These calculated values have been blurred a little, so none is exact

Q: What does approximate DFT-HSE06 give for C on N's site next to Mn on Ga's site in wurtzite GaN (P63mc)?
A: The (0/1-) thermodynamic transition level below the conduction band edge is 1.36 eV.